Machine-learning estimates, not calculations

ML-r2SCAN+rVV10 gives ZrN(100) on top of FeSn(101̄0) a work of separation of 1.7 J/m².